# Predictions of a model fitted to DFT (not first-principles results)

Formula & Symmetry & Theory & Remark & Result \\
\hline
a-Al$_{0.51}$Ta$_{0.33}$Sr$_{0.16}$O$_{1.17}$N$_{0.39}$ & - & ML-r2SCAN+rVV10 & a learned potential made the glass & average number of nearest neighbors per cation 5.06 \\
tetragonal BaMn$_{2}$Si$_{2}$ & No. 139 & ML-DFT-r2SCAN & - & imaginary part of the interband dielectric function at 0.5 eV 13.3 \\
Be13C5N2 & P21/m & ML-DFT-r2SCAN & - & hole Fröhlich coupling constant 0.84 \\
SrCa3Pm2Ta2O12 & P-1 & ML-r2SCANh, of the electrons alone, at long wavelengths & - & index of refraction 1.98 \\